Output of a DFT surrogate (not simulated directly).

When amorphous 86.4TiO₂-9.1La₂O₃-4.5Nb₂O₅ (mol%) is calculated with ML-r2SCAN (remark: a learned potential made the glass), the low-frequency dielectric constant is 30.3.
When ordered V₄ZnSn₄.₅Ge₁.₅C (space group C222₁) is calculated with ML-PBEsol, the shear elastic modulus is 80 GPa.
We ran ML-r2SCAN+rVV10 with HSE06 band edges on TaNi₂(110) on top of Ca₂PI(0001), coincidence cell 2 (remark: this method failed a lab check) and found that its barrier height ΦBn is 0.98 eV.
We ran ML-r2SCAN with HSE06's shift on amorphous Zr48Si26Hf13Al13 oxide (remark: a learned potential made the glass; this method failed a lab check) and found that its estimated Tauc bandgap Eg is 5.43 eV.
We ran ML-r2SCAN+U on Cu₂Ca₃O₅ (space group C2/m) and found that its estimated band gap is 1.64 eV.
When Ba₄Sb₂O₉ (space group P2₁/c) is calculated with ML-HSE06, the estimated band gap is 4.29 eV.
When BGa₂CrS₆ (space group C2/c) (at 300 K) is calculated with ML-r2SCAN, the isotope-pure lattice thermal conductivity (LTC) is 7.2 W/(m·K).
When Mo₃Te₂Se₄ (space group P3m1) is calculated with ML-r2SCAN+rVV10, the conduction-band effective mass is 0.72 m_0.
We ran ML-r2SCAN on Ba₂PdPt₆ (space group P3̄m1) and found that its Drude plasma energy ħΩ_p is 3.14 eV.
When Ni2Pd3O8 (space group C2/m) is calculated with ML-r2SCAN+U, the ΔHf is -0.75 eV/atom.
When amorphous Co₄₉Si₂₅B₁₁Cr₁₅ is calculated with ML-r2SCAN (remark: a learned potential made the glass), the mass per unit volume is 6.97 g/cc.
When CaLaGaTiO6 (space group P3c1) is calculated with ML-r2SCAN+U and HSE06, the electronic dielectric constant is 4.53.
We ran ML-r2SCAN+D3 on amorphous Ge₁₃Si₁₈Ga₁₁Se₅₈ (remark: a learned potential made the glass) and found that its formation energy E_f is -0.35 eV/atom.
We ran ML-r2SCAN+U on Mg₂UMoO₆(101̄4) (space group R3) and found that its specific surface energy is 1.36 J m-2.
We ran ML-r2SCAN on Li₂PaWO₆ (space group P1̄) and found that its estimated band gap is 0.33 eV.
We ran ML-r2SCAN+U on Sb₃MoTe₆ (space group Pm) and found that its estimated band gap is 0.33 eV.
When amorphous As₂₈Se₄₆Te₂₆ is calculated with ML-r2SCAN+rVV10 (remark: a learned potential made the glass), the mass per unit volume is 4.83 g/cc.
When monolayer Bi2Se3 on 1T-TaSe2 is calculated with ML-r2SCAN+rVV10 with HSE06 band edges (remark: this method failed a lab check), the barrier height ΦBn is -0.38 eV.
When KRbSr₈Te₉(100) (space group P2₁/m) is calculated with ML-r2SCAN, the ionization potential is 4.49 eV.
We ran ML-r2SCAN on MgSiAsP (space group Cc) (at 300 K) and found that its isotope-pure lattice thermal conductivity (LTC) is 18.0 W/(m·K).
We ran ML-r2SCAN on K₂Sr₂Ca₃S₂F₉ (space group C2/m) (at 300 K) and found that its isotope-pure lattice thermal conductivity (LTC) is 2.25 W/(m·K).
When Sr₅Ga₇Sb₇P (space group Pm) is calculated with ML-r2SCAN+rVV10, the estimated band gap is 0.00 eV.
When lutetium manganite (space group P6₃cm) is calculated with ML-r2SCAN+U, the B0 is 175 GPa.
When amorphous 55HfO₂-27MgO-18ZnO (mol%) is calculated with ML-r2SCAN+rVV10 (remark: a learned potential made the glass), the E-modulus is 135 GPa.